Surrogate-model predictions

3C-silicon carbide, Fe–vacancy pair moving on the Si sublattice, singly positive; ML-predicted DFT-HSE06; migration barrier: 5.77 eV